Surrogate-model predictions

HfO2 (Pca21), interstitial Cr carrying total charge +1, polar orthorhombic
functional: ML-r2SCAN
migration barrier: 2.63 eV